Machine-learning estimates, not calculations

ZrO2 (P42/nmc), Sn migration by the vacancy mechanism, tetragonal, on Zr's site, paired with a vacancy of Zr, charge -4 by ML-estimated r2SCAN → migration enthalpy 2.83 eV